Sc3GaO6 in Cmc21; ML-r2SCAN; largest longitudinal d 3.3 pC/N
Zn2Pb3O8 in P6_3mc, No. 186; ML-r2SCAN+U and HSE06; largest longitudinal d 4.5 pC/N
Tl3VO4 in P6_3, No. 173; ML-r2SCAN; largest longitudinal d 16.2 pC/N
SrCaLaNiO6 in Pc, No. 7; ML-r2SCAN; largest longitudinal d 2.1 pC/N
V2W3O14 in P1, No. 1; ML-r2SCAN; largest longitudinal d 22.4 pC/N
BaCa2La6O12 in P-6, No. 174; ML-r2SCAN; largest longitudinal d 4.0 pC/N
Sb2O5 in Cm, No. 8; ML-r2SCAN; largest longitudinal d 3.8 pC/N
NiPdO2F6 in P2_12_12_1, No. 19; ML-r2SCAN+U and HSE06; largest longitudinal d 1.1 pC/N
Mg4Ti11O26 in P1, No. 1; ML-r2SCAN; largest longitudinal d 5.0 pC/N
Cd4Se3S in Pmn21; ML-r2SCAN+rVV10 and r2SCAN; largest longitudinal d 8.7 pC/N
ErV(P2O7)2 in P1, No. 1; ML-r2SCAN+U and HSE06; largest longitudinal d 5.3 pC/N
Ba2MgGe2O7 in P-421m; ML-r2SCAN; largest longitudinal d 1.3 pC/N
CuFeSc4Po8 in F-43m, No. 216; ML-r2SCAN+U and HSE06; largest longitudinal d 3.1 pC/N
ThTiAlO6 in P4_2nm, No. 102; ML-r2SCAN+U and HSE06; largest longitudinal d 3.9 pC/N
V2Te2O9 in Cc; ML-r2SCAN; largest longitudinal d 26.2 pC/N
Cd3NiS4 in P-43m, No. 215; ML-r2SCAN+rVV10 and r2SCAN; largest longitudinal d 6.6 pC/N
Ag6TaNbSe8 in P-4m2, No. 115; ML-r2SCAN+rVV10 and r2SCAN; largest longitudinal d 5.1 pC/N
Ca3ZnSc4O10 in Pca2_1, No. 29; ML-r2SCAN; largest longitudinal d 1.6 pC/N
Ag4TeSeO8 in Fmm2; ML-r2SCAN; largest longitudinal d 14.6 pC/N
Ga2SiSe in I-42d; ML-r2SCAN; largest longitudinal d 4.7 pC/N
C6H18ClN3O7S in P31c, No. 159; ML-r2SCAN; largest longitudinal d 6.3 pC/N
Zn8CdHg7Se16 in Cc; ML-r2SCAN; largest longitudinal d 4.6 pC/N
NaCa(CO3)(OH) in Pc, No. 7; ML-r2SCAN; largest longitudinal d 8.0 pC/N
Tl6MnTe4 in P6_3mc, No. 186; ML-r2SCAN+rVV10 and HSE06; largest longitudinal d 20.6 pC/N
Ga2Te3 in I-4; ML-r2SCAN; largest longitudinal d 2.6 pC/N
Ga3AlP4 in Cm, No. 8; ML-r2SCAN; largest longitudinal d 1.0 pC/N
Cd3SeS2 in Cmc2_1, No. 36; ML-r2SCAN; largest longitudinal d 9.0 pC/N
BaV2O6 in P6_3mc, No. 186; ML-r2SCAN; largest longitudinal d 11.0 pC/N
KAs in P2_12_12_1, No. 19; ML-r2SCAN+rVV10 and r2SCAN; largest longitudinal d 5.1 pC/N
RuH5C2PO3 in Cc; ML-r2SCAN+rVV10 and r2SCAN; largest longitudinal d 11.8 pC/N
CaCd3(CO3)4 in R32, No. 155; ML-r2SCAN; largest longitudinal d 6.6 pC/N
Sr2MgSi2O7 in Amm2, No. 38; ML-r2SCAN; largest longitudinal d 1.3 pC/N